| Formula | Symmetry | Functional | Spectral width of the hyperbolic regime [eV] |
|---|---|---|---|
| Ca2Ir3ZnSn4 | P-4m2 | ML-DFT-r2SCAN | 0.000 |